To the reader: each result here is what a machine-learned model estimates the named functional would give, not a calculation or measurement. Some random noise has been added.

With ML-predicted HSE06, the pair binding energy for CeO2 containing Na at a site normally held by Ce and the Cd_Ce substitutional defect as nearest neighbours (remark: all defects neutral) is 0.10 eV.
Our ML-predicted HSE06 estimate of the neutral-pair binding energy (positive when the pair is more stable than its separate neutral parts) for a vacancy left by a missing Mg atom immediately neighbouring Te on the O sublattice in rock-salt MgO is 2.12 eV.
In the ML-predicted r2SCAN+rVV10 description of an overlayer of In(101) on TiSi-ended Ti5Si3(0001) (Mn5Si3 structure) with 8.4 atoms of N per square nanometre at the buried interface (remark: this method has passed no lab check, and failed one on pairs that react), the relaxed work of adhesion is 1.00 J/m².
Density functional theory with ML-predicted r2SCAN puts the relaxed work of adhesion for the Au(111)/VB(101) (CrB structure) interface after the addition of an amount of H equivalent to 3/4 ML (remark: not checked against measurements) at about 0.7 J/m2.
The ML-predicted r2SCAN+rVV10 relaxed separation work for an interface holding 8.0e14 P atoms per square centimetre between RuAl(110) and YF3(001) (β-YF3 structure) (remark: this method failed a lab check: a work of adhesion's change between two substrates) is 0.3 J/m2.
For reference, the ML-predicted HSE06 pair stabilization energy (energy saved by combining two neutral defects into a neutral complex) for one Nb atom in an interstitial position immediately neighbouring the P vacancy in zinc-blende GaP is 2.9 eV.
The short answer is that the ML-predicted r2SCAN relaxed separation work (lower of the values for leaving the impurity on the film or on the substrate) for an interface holding a sheet density of 8.8e14 Ti atoms per cm² between Cd(0001) and ZrO2(111) (baddeleyite structure) (remark: not checked against measurements) is 1.99 J/m2.
For the work of separation (relaxed separated slabs minus the joined interface, per unit area, with the impurity on its preferred side) for Au(111) on TiN(001) (rock salt structure) with a sheet density of 1.1e15 C atoms per cm² between them (remark: this method has passed no lab check, and failed one on pairs that react), the ML-predicted r2SCAN+rVV10 value is 1.0 J/m².
The value we adopt for the ML-predicted HSE06 neutral-pair binding energy (positive when the pair is more stable than its separate neutral parts) of a complex of Sn occupying one Si site and the In-on-Si substitution at nearest-neighbour separation in Si is about 0.2 eV.
With ML-predicted HSE06, the defect binding energy (pair and separate parts all uncharged, positive means bound) for the Mo interstitial next to Mo at an interstitial site in In2O3 (Ia-3) is about 1.7 eV.
Property: total neutral-cluster binding energy; system: the AsGa2V complex in Ge (Fd-3m); ML-predicted HSE06 value: 2.64 eV.
